Machine-learning estimates, not calculations

* theta-Al2O3, substitutional yttrium on the aluminum sublattice next to interstitial fluorine: surrogate HSE06 (remark: shallow levels aren't counted) transition level above valence band (0/-1) 1.46 eV